ML-r2SCAN gives the Ni₃AsPO₈ (101̄4) surface (space group P6₃/mmc) an ionisation energy of 6.38 eV.